Approximate values from a learned model (not simulated directly):

[ML-r²SCAN] CoGaAs4 (space group P4/mmm): mean linear thermal expansion at 300 K = 11 ppm/K
[ML-r2SCAN, quasi-harmonic to first order] TiNbAlC (space group P63mc): mean linear thermal expansion at 300 K by r2SCAN = 7 10⁻⁶/K
[ML-r2SCAN, quasi-harmonic to first order] Y11Mn2Nb6Ga36 (space group I4/mmm): mean linear thermal expansion at 300 K by r2SCAN = 13 10⁻⁶/K
[ML-r²SCAN] HgInO2 (space group P-4m2): mean linear thermal expansion at 300 K = 6 ppm/K
[ML-r2SCAN, quasi-harmonic to first order] YbOF (space group R-3m): mean linear thermal expansion at 300 K by r2SCAN = 10 10⁻⁶/K
[ML-r2SCAN, quasi-harmonic to first order] VIr2Cu (space group R-3m): mean linear thermal expansion at 300 K by r2SCAN = 8 10⁻⁶/K
[ML-r²SCAN] MnAlSi2 (space group Cmmm): mean linear thermal expansion at 300 K = 10 ppm/K
[ML-r2SCAN, quasi-harmonic to first order] ScPaMoO6 (space group P-31c): mean linear thermal expansion at 300 K by r2SCAN = 6 10⁻⁶/K
[ML-r2SCAN, quasi-harmonic to first order] Dy2Tm3Ge4 (space group P21/c): mean linear thermal expansion at 300 K by r2SCAN = 11 10⁻⁶/K
[ML-r2SCAN, quasi-harmonic to first order] Os7NiSi8 (space group R3): mean linear thermal expansion at 300 K by r2SCAN = 4 10⁻⁶/K
[ML-r2SCAN, quasi-harmonic to first order] TlTaSi3O9 (space group P-6c2): mean linear thermal expansion at 300 K by r2SCAN = 2 10⁻⁶/K
[ML-r2SCAN, quasi-harmonic to first order] Mg2SnO4 (space group I-42d): mean linear thermal expansion at 300 K by r2SCAN = 2 10⁻⁶/K
[ML-r2SCAN, quasi-harmonic to first order] Mg2Zr4Cr6Ga3Tc3 (space group P-6m2): mean linear thermal expansion at 300 K by r2SCAN = 10 10⁻⁶/K
[ML-r2SCAN, quasi-harmonic to first order] Mg5In3Ga3Se14 (space group P21/m): mean linear thermal expansion at 300 K by r2SCAN = 10 10⁻⁶/K
[ML-r²SCAN] LaRhZnIn3 (space group Pmma): mean linear thermal expansion at 300 K = 14 ppm/K
[ML-r²SCAN] CaSr2O3 (space group P-3m1): mean linear thermal expansion at 300 K = 13 ppm/K
[ML-r2SCAN, quasi-harmonic to first order] MgCo2O4 (space group Pnma): mean linear thermal expansion at 300 K by r2SCAN = 8 10⁻⁶/K
[ML-r2SCAN, quasi-harmonic to first order] KAlTe2 (space group I4/mcm): mean linear thermal expansion at 300 K by r2SCAN = 26 10⁻⁶/K
[ML-r²SCAN] ZrNi2Al2B (space group Pmm2): mean linear thermal expansion at 300 K = 9 ppm/K
[ML-r²SCAN] Nb3Al (space group Pm-3n): mean linear thermal expansion at 300 K = 7 ppm/K
[ML-r2SCAN, quasi-harmonic to first order] Al4Mn (space group P-6m2): mean linear thermal expansion at 300 K by r2SCAN = 14 10⁻⁶/K
[ML-r2SCAN, quasi-harmonic to first order] ZnCu9Sn2 (space group Pmmn): mean linear thermal expansion at 300 K by r2SCAN = 19 10⁻⁶/K
[ML-r2SCAN, quasi-harmonic to first order] Ca3Ir2Al2 (space group Pbcm): mean linear thermal expansion at 300 K by r2SCAN = 12 10⁻⁶/K
[ML-r2SCAN, quasi-harmonic to first order] CaMgGeO4 olivine: mean linear thermal expansion at 300 K by r2SCAN = 9 10⁻⁶/K